Estimated by a model fitted to DFT

[ML-estimated r²SCAN+rVV10] hexagonal cadmium(0001) on top of hexagonal Ta3AlC2(0001): interface separation energy = 3.3 J/m²
[ML-estimated r²SCAN+rVV10] cubic TbHg(100) on top of tetragonal zinc thiogallate (100) (remark: this method failed a lab check: work of separation): interface separation energy = 2.8 J/m²
[ML-estimated r²SCAN+rVV10] Fm-3m Al(111) on Pm-3m UO3(100) (remark: this method failed a lab check: work of separation): interface separation energy = 1.8 J/m²
[ML-estimated r²SCAN+rVV10] AlB2-type yttrium disilicide (11-20) on top of hexagonal CaAgP(10-10) (remark: this method failed a lab check: work of separation): interface separation energy = 1.9 J/m²
[ML-estimated r²SCAN+rVV10] hexagonal copper(II) sulfide (0001) on top of trigonal discandium carbide (01-11): interface separation energy = 3.4 J/m²
[ML-estimated r²SCAN+rVV10] orthorhombic nickel monosilicide (001) on top of orthorhombic GeAsSe(001) (remark: this method failed a lab check: work of separation): interface separation energy = 0.9 J/m²
[ML-estimated r²SCAN+rVV10] cubic Sr3SnO(100) on top of δ-Ni2Si(001): interface separation energy = 2.1 J/m²
[ML-estimated r²SCAN+rVV10] C15 HfMo2(111) on top of hexagonal boron nitride (0001) (remark: this method failed a lab check: work of separation): interface separation energy = 0.9 J/m²
[ML-estimated r²SCAN+rVV10] R-3m Ba3P2O8(01-15) on F-43m ZnS(100): interface separation energy = 0.8 J/m²
[ML-estimated r²SCAN+rVV10] L12 NbIr3(110) on top of monoclinic Pd5B2(100): interface separation energy = 4.5 J/m²
[ML-estimated r²SCAN+rVV10] cubic LaPt2(100) on top of silica(110) [I-42d] (remark: this method failed a lab check: work of separation): interface separation energy = 2.7 J/m²
[ML-estimated r²SCAN+rVV10] Bi(0001) on Y2SiO5(001) (X2 oxyorthosilicate structure) (remark: this method failed a lab check: a work of adhesion's change between two substrates): work of interfacial separation per unit area = 0.4 J/m²
[ML-estimated r²SCAN+rVV10] rhombohedral bismuth(01-12) on top of trigonal zirconium diselenide (0001) (remark: this method failed a lab check: work of separation): interface separation energy = 0.3 J/m²
[ML-estimated r²SCAN+rVV10] hexagonal vanadium diboride (10-12) on top of cubic potassium chloride (100) (remark: this method failed a lab check: work of separation): interface separation energy = 0.7 J/m²
[ML-estimated r²SCAN+rVV10] rhombohedral MgPdF6(01-12) on top of orthorhombic LiC(011): interface separation energy = 0.8 J/m²
[ML-estimated r²SCAN+rVV10] silica(110) [I-42d] on top of cubic germanium(111): interface separation energy = 1.3 J/m²
[ML-estimated r²SCAN+rVV10] P4/mmm Ba2Nb5O9(001) on Fd-3m NdMg2(100): interface separation energy = 2.2 J/m²
[ML-estimated r²SCAN+rVV10] Pnma FeB(210) on Pm-3m SrTl(100): interface separation energy = 2.2 J/m²
[ML-estimated r²SCAN+rVV10] hexagonal LaZn5(0001) on top of rhombohedral indium monoselenide (0001) (remark: this method failed a lab check: work of separation): interface separation energy = 0.5 J/m²
[ML-estimated r²SCAN+rVV10] α2-Ti3Al(0001) on top of cubic barium telluride (100) (remark: this method failed a lab check: work of separation): interface separation energy = 1.3 J/m²
[ML-estimated r²SCAN+rVV10] tetragonal Nb4N5(001) on top of tetragonal HfSiS(001): interface separation energy = 1 J/m²
[ML-estimated r²SCAN+rVV10] titanium aluminide (101)/CoO-terminated delafossite-type PtCoO2(01−11) interface (remark: this method has passed no lab check, and failed one on pairs that react): work of interfacial separation per unit area = 3.7 J/m²
[ML-estimated r²SCAN+rVV10] cobalt(0001)/silicon nitride (0001) (β-silicon nitride type) interface (remark: this method failed its lab check): work of interfacial separation per unit area = 2.6 J/m²
[ML-estimated r²SCAN+rVV10] hexagonal strontium(0001) on top of L10 NbIr(101): interface separation energy = 2.1 J/m²
[ML-estimated r²SCAN+rVV10] fcc palladium(110) on top of monoclinic scandium niobate (110) (remark: this method failed a lab check: work of separation): interface separation energy = 1.1 J/m²
[ML-estimated r²SCAN+rVV10] aluminum(001)/spinel-type magnesium gallate (001) interface (remark: this method failed a lab check: a work of adhesion's change between two substrates): work of interfacial separation per unit area = 0.7 J/m²
[ML-estimated r²SCAN+rVV10] hexagonal dysprosium(10-10) on top of silica(101) [P4_32_12] (remark: this method failed a lab check: work of separation): interface separation energy = 3.1 J/m²
[ML-estimated r²SCAN+rVV10] Pm-3n V3Sb(110) on Pm-3m YAg(100): interface separation energy = 3.3 J/m²
[ML-estimated r²SCAN+rVV10] Fm-3m KBr(100) on R-3m MgAl2Se4(0001): interface separation energy = 0.2 J/m²
[ML-estimated r²SCAN+rVV10] I4/mmm OsAl2(001) on F-43m Li2AgSb(100): interface separation energy = 1.8 J/m²
[ML-estimated r²SCAN+rVV10] hexagonal Ta4AlC3(0001) on top of cubic zinc selenide (111)A (remark: this method failed a lab check: work of separation): interface separation energy = 2.1 J/m²
[ML-estimated r²SCAN+rVV10] Fm-3m LaH2(111) on Fm-3m Au(111): interface separation energy = 2.3 J/m²